Machine-learning estimates, not calculations

[ML-estimated r²SCAN+rVV10] tetragonal PtS (100) on top of orthorhombic K2PtS2 (011): work of separation = 1.3 J/m^2
[ML-estimated r²SCAN+rVV10] orthorhombic ScGe2 (010) on top of cubic ScAl3 (100): work of separation = 2.5 J/m^2
[ML-estimated r²SCAN+rVV10] R-3m Bi(0001) on P6/mmm TaB2(10-11): work of separation = 0.9 J/m^2
[ML-estimated r²SCAN+rVV10] hexagonal MnSb (10-10) on top of orthorhombic Cu2GeTe3 (010): work of separation = 1.2 J/m^2
[ML-estimated r²SCAN+rVV10] orthorhombic PtSi (101) on top of cubic Nb3Au (110): work of separation = 4.3 J/m^2
[ML-estimated r²SCAN+rVV10] tetragonal Nb3B2 (111) on top of tetragonal Ni2B (110): work of separation = 4.8 J/m^2
[ML-estimated r²SCAN+rVV10] cubic ScRh3 (111) on top of orthorhombic BiGaO3 (010) (remark: this method failed a lab check: work of separation): work of separation = 1.6 J/m^2
[ML-estimated r²SCAN+rVV10] rhombohedral Pt3Te4 (0001) on top of cubic BeSe (110) (remark: this method failed a lab check: work of separation): work of separation = 0.3 J/m^2
[ML-estimated r²SCAN+rVV10] Cu (111) on top of Ta2Si (112) (CuAl2 structure) (remark: this method has passed no lab check, and failed one on pairs that react): work of separation = 3.5 J/m^2
[ML-estimated r²SCAN+rVV10] cubic Ta (110) on top of rhombohedral BaTiF6 (11-20) (remark: this method failed a lab check: work of separation): work of separation = 0.9 J/m^2
[ML-estimated r²SCAN+rVV10] hexagonal NbN (10-10) on top of tetragonal In (110): work of separation = 1.4 J/m^2
[ML-estimated r²SCAN+rVV10] P63/mmc AuSn(0001) on Pm-3m Ni3Si(111): work of separation = 2.6 J/m^2
[ML-estimated r²SCAN+rVV10] cubic TiC (100) on top of hexagonal Tc (0001): work of separation = 3.9 J/m^2
[ML-estimated r²SCAN+rVV10] P-6m2 TaN(11-20) on Fm-3m ScSb(100): work of separation = 2.2 J/m^2
[ML-estimated r²SCAN+rVV10] La(001) on LaB6(111) (calcium hexaboride structure) (remark: this method has passed no lab check, and failed one on pairs that react): work of separation = 2 J/m^2
[ML-estimated r²SCAN+rVV10] hexagonal TaB2 (10-11) on top of trigonal Ta2C (10-10): work of separation = 4.8 J/m^2
[ML-estimated r²SCAN+rVV10] F-43m ScNiBi(100) on Pnma LaAsTe(101): work of separation = 1.2 J/m^2
[ML-estimated r²SCAN+rVV10] hexagonal CrSb (0001) on top of tetragonal MoSi2 (001): work of separation = 2.5 J/m^2
[ML-estimated r²SCAN+rVV10] Pm-3m NbRh3(110) on P-4m2 InGaP2(100) [zincblende (110)] (remark: this method failed a lab check: work of separation): work of separation = 3.9 J/m^2
[ML-estimated r²SCAN+rVV10] orthorhombic SrSn (111) on top of orthorhombic TcP3 (100) (remark: this method failed a lab check: work of separation): work of separation = 1.4 J/m^2
[ML-estimated r²SCAN+rVV10] Fm-3m Cu(100) on Cmc21 K2S3(100) (remark: this method failed a lab check: work of separation): work of separation = 1.5 J/m^2
[ML-estimated r²SCAN+rVV10] I-42d CaGeN2(001) on Pm-3m SrTiO3(100): work of separation = 2.5 J/m^2
[ML-estimated r²SCAN+rVV10] Ibam Ba2ZnSb2(010) on Fd-3m C(100): work of separation = 0.9 J/m^2
[ML-estimated r²SCAN+rVV10] hexagonal Tm (0001) on top of cubic HfO2 (111) (remark: this method failed a lab check: work of separation): work of separation = 2.3 J/m^2